{"formula": "YTeF", "sg": "P4/nmm", "case": "interstitial yttrium, growth conditions most conducive to defect formation", "xc": "ML-r²SCAN with HSE06 band edges", "remark": "further charges may be stable", "formation energy with the Fermi level at midgap [eV]": 3.83}